Machine-learning estimates, not calculations

With estimated r²SCAN+rVV10, we obtain for Pm-3m ThRh3(100) on R3m NiS(11-20) a work of separation of 3.3 J/m².
Calculations on Fm-3m Co2MnGa(100) on Pbcm TlF(001) with estimated r²SCAN+rVV10 (remark: this method failed a lab check: work of separation) yield a work of separation of 1 J/m².
Calculations on Ru(10$\bar{1}$0) (P6$_3$/mmc) on CaAg(001) (Cmcm) with estimated r²SCAN+rVV10 yield a work of separation of 2.8 J/m².
With estimated r²SCAN+rVV10, we obtain for BaGeO$_3$(001) (P2$_1$2$_1$2$_1$) on AgInSe$_2$(110) (I$\bar{4}$2d) a work of separation of 0.4 J/m².
Calculations on Yb(111) (Fm$\bar{3}$m) on Ni$_2$B(101) (I4/mcm) with estimated r²SCAN+rVV10 yield a work of separation of 3.4 J/m².
With estimated r²SCAN+rVV10, we obtain for Li(110) on Sc2Si2O7(110) (thortveitite structure) (remark: this method failed a lab check: a work of adhesion's change between two substrates) a work of separation of 1.1 J/m².
Calculations on WN(0001) (P$\bar{6}$m2) on YGe$_3$(010) (Cmcm) with estimated r²SCAN+rVV10 yield a work of separation of 4.6 J/m².
With estimated r²SCAN+rVV10, we obtain for NbRu(101) (P4/mmm) on AgBr(100) (Fm$\bar{3}$m) (remark: this method failed a lab check: work of separation) a work of separation of 1.7 J/m².
Calculations on Ni$_2$In$_3$(01$\bar{1}$1) (P$\bar{3}$m1) on Zn(0001) (P6$_3$/mmc) with estimated r²SCAN+rVV10 yield a work of separation of 1.7 J/m².
Calculations on Os(0001)/YF$_3$(010) (β-YF3 structure) with estimated r²SCAN+rVV10 (remark: this method failed a lab check: a work of adhesion's change between two substrates) yield a work of separation of 0.4 J/m².
Calculations on V(110) on TiB(101) (FeB structure) with estimated r²SCAN+rVV10 (remark: this method has passed no lab check, and failed one on pairs that react) yield a work of separation of 5.1 J/m².
Calculations on Er(0001) (P6$_3$/mmc) on CaH$_2$(001) (Pnma) with estimated r²SCAN+rVV10 (remark: this method failed a lab check: work of separation) yield a work of separation of 1.7 J/m².
With estimated r²SCAN+rVV10, we obtain for R-3m RbErS2(10-14) on P-3m1 Tm2O2S(01-11) a work of separation of 0.7 J/m².
Calculations on P-3m1 Ag2F(10-10) on P4/mbm YB4(100) with estimated r²SCAN+rVV10 yield a work of separation of 2.4 J/m².
With estimated r²SCAN+rVV10, we obtain for CuZn(110)/C(110) (diamond structure) (remark: this method failed its lab check) a work of separation of 3 J/m².
Calculations on R-3m B6As(0001) on P63/mmc Sc2O2S(0001) with estimated r²SCAN+rVV10 yield a work of separation of 2.1 J/m².
With estimated r²SCAN+rVV10, we obtain for YCu$_5$(0001) (P6/mmm) on LuPd(111) (Pm$\bar{3}$m) a work of separation of 3.4 J/m².
With estimated r²SCAN+rVV10, we obtain for TaSb$_2$(10$\bar{1}$) (C2/m) on Cu$_2$ZnSiS$_4$(010) (Pmn2$_1$) (remark: this method failed a lab check: work of separation) a work of separation of 0.4 J/m².
Calculations on P42/mnm GeO2(101) on Pnma Ca2SiO4(110) with estimated r²SCAN+rVV10 yield a work of separation of 0.6 J/m².
Calculations on BaNiF$_6$(11$\bar{2}$0) (R$\bar{3}$m) on BeSe(110) (F$\bar{4}$3m) with estimated r²SCAN+rVV10 yield a work of separation of 0.7 J/m².
With estimated r²SCAN+rVV10, we obtain for FeAl$_6$(100) (Cmcm) on SrSe(100) (Fm$\bar{3}$m) (remark: this method failed a lab check: work of separation) a work of separation of 0.6 J/m².
With estimated r²SCAN+rVV10, we obtain for Pnnm Pd2B(010) on P63/mcm Hf5Ge3(10-10) a work of separation of 4.1 J/m².
With estimated r²SCAN+rVV10, we obtain for BaO$_2$H$_2$(001) (P2$_1$/c) on TeO$_2$(110) (P4$_1$2$_1$2) a work of separation of 1 J/m².
Calculations on P213 RuSi(110) on Pm-3m TlCl(110) with estimated r²SCAN+rVV10 yield a work of separation of 0.7 J/m².